At the ML-r2SCAN+rVV10 with HSE06 band edges level, Ag vacancy in AgCdGaSe3 (Cm) (remark: further charges may be stable) shows an ε(0/-1) − E_v of 0.08 eV. According to ML-HSE06 with spin-orbit coupling where it matters, over all directions, BaPaRuO6 (Immm) has a CBM effective mass of 1.97 m0.